Sr0.5Pb0.5ZrO3/BiInO3 on KTaO3(001) by an ML model of a dielectric-dependent hybrid + SOC (remark: this method failed a lab check) => electron barrier from the first layer into the second -0.6 eV
β-Al1.25In0.25Ga0.5O3–β-Al1.5Ga0.5O3 heterointerface grown on β-Al0.25In0.5Ga1.25O3(−201) by an ML model of a dielectric-dependent hybrid + SOC (remark: this method failed a lab check) => electron barrier from the first layer into the second 0.4 eV
LaScO3–SrSnO3 heterointerface grown on Sr0.5Pb0.5Sn0.75Ti0.25O3(001) by an ML model of a dielectric-dependent hybrid + SOC (remark: this method failed a lab check) => electron barrier from the first layer into the second -2.6 eV
BaSnO3–KTa0.5Sb0.5O3 heterointerface grown on PbTiO3(001) by an ML model of a dielectric-dependent hybrid + SOC (remark: this method failed a lab check) => electron barrier from the first layer into the second 1.6 eV
NaTa0.25Sb0.75O3–BiAlO3 heterointerface grown on BaTiO3(001) by an ML model of a dielectric-dependent hybrid + SOC (remark: this method failed a lab check) => electron barrier from the first layer into the second 0.0 eV
Sr0.5Pb0.5SnO3/KTaO3 on KTaO3(001) by an ML model of a dielectric-dependent hybrid + SOC (remark: this method failed a lab check) => electron barrier from the first layer into the second -0.3 eV
β-Al1.5Ga0.5O3–β-Al0.75In0.25GaO3 heterointerface grown on β-Al0.5Ga1.5O3(−201) by an ML model of a dielectric-dependent hybrid + SOC (remark: this method failed a lab check) => electron barrier from the first layer into the second -0.7 eV
SrZrO3/PbHf0.5Ge0.5O3 on SrTiO3(001) by an ML model of a dielectric-dependent hybrid + SOC (remark: this method failed a lab check) => electron barrier from the first layer into the second -1.6 eV
β-Al0.5Ga1.5O3/β-Al0.5In0.5GaO3 on β-Al0.5In0.5GaO3(−201) by an ML model of a dielectric-dependent hybrid + SOC (remark: this method failed a lab check) => electron barrier from the first layer into the second -0.1 eV
YScO3–K0.5Ag0.5TaO3 heterointerface grown on BaSnO3(001) by an ML model of a dielectric-dependent hybrid + SOC (remark: this method failed a lab check) => electron barrier from the first layer into the second -2.4 eV
KTaO3–BaZrO3 heterointerface grown on La0.5Y0.5ScO3(001) by an ML model of a dielectric-dependent hybrid + SOC (remark: this method failed a lab check) => electron barrier from the first layer into the second 1.3 eV
YInO3/Ba0.5Pb0.5SnO3 on SrHfO3(001) by an ML model of a dielectric-dependent hybrid + SOC (remark: this method failed a lab check) => electron barrier from the first layer into the second -1.8 eV